Estimated by a model fitted to DFT

{"compound": "HfZrO4", "space_group": "Pc", "system": "substitutional In on the Zr sublattice paired with Si on the Hf site, an ordered alloy", "method": "surrogate HSE06", "binding energy associated with In_Zr(0) + Si_Hf(+1) → In_Zr–Si_Hf(+1) [eV]": 0.46}
{"compound": "monoclinic ZrO2", "system": "As_O-F_i complex", "method": "estimated HSE06", "binding energy (positive if they attract) (between neutral defects) [eV]": 2.71}
{"compound": "2H-WS2", "space_group": "P63/mmc", "system": "Re on W's site next to Se on S's site", "method": "surrogate HSE06", "association energy for Re_W(-1) + Se_S(0) → Re_W–Se_S(-1) [eV]": -0.1}
{"compound": "bixbyite In2O3", "space_group": "Ia-3", "system": "nearest-neighbor pair of O on the In site and Mo at an In site", "method": "surrogate HSE06", "energy released by the reaction Mo_In(+2) + O_In(0) → Mo_In–O_In(+2) [eV]": 1.53}
{"compound": "GeO2", "space_group": "P3121", "system": "interstitial Cr atom, q = +1, α-quartz", "method": "surrogate r2SCAN", "migration barrier [eV]": 0.34}
{"compound": "rutile (TiO2)", "system": "C occupying one Ti site with Br substituting for O as its nearest neighbour", "method": "ML-HSE06", "fixed-charge binding energy for Br_O(+3) + C_Ti(+2) → Br_O–C_Ti(+5) [eV]": 1.49}
{"compound": "crystalline InGaZnO4, with Ga and Zn ordered in rows", "system": "N_O substitutional defect next to Zn at a site normally held by Ga", "method": "estimated HSE06", "neutral-state association energy [eV]": 0.55}
{"compound": "wurtzite AlN", "system": "Li on the Al sublattice directly beside an extra O atom between lattice sites", "method": "ML-predicted HSE06", "binding energy for E_F pinned at mid-gap [eV]": 0.84}
{"compound": "2H-WSe2", "system": "Ga on W's site next to interstitial Na", "method": "ML-estimated HSE06", "remark": "shallow levels aren't counted", "distance of the -1/-2 level below the conduction band [eV]": 0.74}
{"compound": "litharge-type SnO", "system": "S_O-Be_i complex", "method": "estimated HSE06", "binding energy (positive if they attract) (between neutral defects) [eV]": 0.12}
{"compound": "bulk 2H-MoS2", "system": "1NN complex of one Ga atom in place of a host S atom with the Be_Mo substitutional defect", "method": "ML-predicted HSE06", "charge-neutral pair binding energy [eV]": 2.03}
{"compound": "ZnO", "system": "Au atom at an interstitial site [+3], wurtzite", "method": "ML-estimated HSE06", "long-range migration barrier [eV]": 1.37}
{"compound": "cubic BAs", "space_group": "F-43m", "system": "Ag substituting for B paired with one F atom in place of a host As atom at nearest-neighbour distance", "method": "ML-estimated HSE06", "remark": "shallow levels aren't counted", "energy of the 0/-1 transition below the conduction band bottom [eV]": 0.58}
{"compound": "BN", "space_group": "F-43m", "system": "migration of interstitial Co, zinc-blende, charge +1", "method": "surrogate r2SCAN", "migration barrier [eV]": 1.76}
{"compound": "SiGe, ordered as zinc blende (the real alloy is random)", "system": "Ba_Ge-Sn_Ge pair", "method": "estimated HSE06", "defect-pair binding energy for Ba_Ge(+2) + Sn_Ge(0) → Ba_Ge–Sn_Ge(+2) [eV]": 0.18}
{"compound": "monoclinic HfO2", "system": "complex of the Mg-on-Hf substitution and the Lu-on-Hf substitution at nearest-neighbour separation", "method": "surrogate HSE06", "binding energy (positive if they attract) (Fermi level at the host's own trapped hole's level) [eV]": 0.64}
{"compound": "zinc-blende AlAs", "system": "C_Al-Si_Al pair", "method": "estimated HSE06", "binding energy of the neutral pair [eV]": 1.07}
{"compound": "beta-Ga2O3", "system": "Ba_Ga-V_Ga complex", "method": "estimated HSE06", "remark": "shallow levels aren't counted", "(-2/-3) level measured from the valence band maximum [eV]": 2.73}
{"compound": "θ-Al2O3", "system": "Li_Al substitution beside iron replacing an aluminum atom", "method": "ML-predicted HSE06", "remark": "shallow levels aren't counted", "ε(0/-1) above the valence band maximum [eV]": 1.25}
{"compound": "zinc-blende GaSb", "space_group": "F-43m", "system": "interstitial Na atom directly beside the Ga-on-Sb substitution", "method": "ML-predicted HSE06", "remark": "shallow levels aren't counted", "ε(0/-1) above the valence band maximum [eV]": 0.03}
{"compound": "bixbyite Y2O3", "system": "Cl on interstitial sites with charge -1", "method": "ML-r2SCAN", "migration energy [eV]": 1.54}
{"compound": "SiC", "space_group": "P63mc", "system": "Ca_C–V_C complex [-4], 4H", "method": "ML-r2SCAN", "migration energy [eV]": 4.28}
{"compound": "HfSiO4", "space_group": "I41/amd", "system": "As_O-B_Hf pair", "method": "surrogate HSE06", "binding energy, neutral complex from neutral partners [eV]": 4.36}
{"compound": "periclase (MgO)", "system": "C substituting for Mg adjacent to a single Ga atom replacing Mg", "method": "ML-predicted HSE06", "binding energy of the pair in charge state -1 [eV]": 2.08}